Rough figures, taken from calculations and perturbed at random

| Crystal | Space group | Case | Functional | Remark | Result |
|---|---|---|---|---|---|
| alpha-alumina | No. 167 | defect pair of a germanium dopant on an aluminum site and a carbon dopant on an oxygen site | approximate HSE06 | C_O–Ge_Al(+5) may not be converged; C_O–Ge_Al(+4) may not be converged; the host may rearrange around C_O–Ge_Al(+4) | transition level above valence band (+5/+4) 1.08 eV |
| magnesium oxide | - | oxygen vacancy | approximate HSE06 | - | transition level above valence band (+2/+1) 2.27 eV |
| monoclinic HZO | No. 7 | defect pair of a titanium dopant on a hafnium site and a gallium dopant on a hafnium site, ordered alloy phase | approximate HSE06 | the host may rearrange around Ga_Hf–Ti_Hf(+1) | transition level above valence band (+1/0) 0.84 eV |
| quartz (silica) | No. 154 | defect pair of interstitial sodium and a carbon dopant on an oxygen site | approximate HSE06 | - | transition level above valence band (0/-1) 4.58 eV |